Estimated by a model fitted to DFT

Task: estimate the estimated HSE06 result for the Sc–In complex (Sc_Al–In_Al) in alpha-aluminium oxide (remark: shallow levels aren't counted).
Answer: ε(+/0) − Ev 0.34 eV